Rough figures, taken from calculations and perturbed at random

crystal & space group & case & theory & remark & result \\
\hline
InGaZnO4 & P2/m & O at an interstitial site directly beside O at an interstitial site, an ordered alloy & approximate HSE06 & O_i–O_i(-4) may not be converged; at or just beyond a band edge in HSE06 & -2/-4 thermodynamic level below the CBM 0.34 eV \\
θ-Al2O3 & - & Mg_Al-V_Al complex & approximate HSE06 & the host may rearrange around Mg_Al–v_Al(+1); Mg_Al–v_Al can rearrange into a lower defect & distance of the +1/-1 level below the conduction band 5.67 eV \\
bulk 2H-MoS2 & - & complex of substitutional Cl on the S site and P on the S sublattice at nearest-neighbour separation & approximate HSE06 & - & depth of the 0/-1 level below the CBM 0.03 eV \\
BN & F-43m & O on N's site & approximate HSE06 & - & CBM-referenced depth of ε(+1/-1) 0.49 eV \\
α-GaN & - & P on the N site paired with a N interstitial & approximate HSE06 & - & 0/-1 transition level relative to the CBM (downward) 0.25 eV \\
CaF2 & Fm-3m & O on F's site next to a vacancy of Ca & approximate HSE06 & the host may rearrange around O_F–v_Ca(-1); O_F–v_Ca can rearrange into a lower defect & E_C − ε(-1/-2) 5.73 eV \\
diamond cubic Si & - & nearest-neighbor pair of Se replacing a Si atom and a S atom occupying a Si site & approximate HSE06 & - & +1/0 level below the conduction band minimum 0.15 eV \\
diamond & - & nearest-neighbour configuration of Sn at a site normally held by C and Mg at a site normally held by C & approximate HSE06 & - & ε(+2/+1) measured down from the conduction band edge 5.62 eV \\